Machine-learning estimates, not calculations

{"compound": "baddeleyite-type HfO₂", "system": "As–vacancy complex (As_{Hf}–V_{Hf})", "method": "surrogate hybrid DFT (HSE06)", "remark": "shallow levels aren't counted", "(5−/7−) level relative to the valence band maximum [eV]": 5.57}
{"compound": "3C-SiC", "space_group": "F4̄3m", "system": "B–Te complex (B_{C}–Te_{Si})", "method": "estimated hybrid DFT (HSE06)", "binding energy of the complex (isolated defects minus complex) for Fermi energy at mid-gap [eV]": 1.81}
{"compound": "wurtzite GaN", "space_group": "P63mc", "system": "In on Ga's site next to interstitial Fe", "method": "ML-hybrid DFT (HSE06)", "binding energy of the complex (isolated defects minus complex) for In_{Ga}⁰ + Feᵢ⁰ → (In_{Ga}-Feᵢ)⁰ [eV]": 0.1}
{"compound": "α-Al₂O₃", "space_group": "R3̄c", "system": "Sn–O complex (Sn_{Al}–Oᵢ)", "method": "estimated hybrid DFT (HSE06)", "binding energy of the complex (isolated defects minus complex) for Fermi energy at the valence band edge [eV]": -0.44}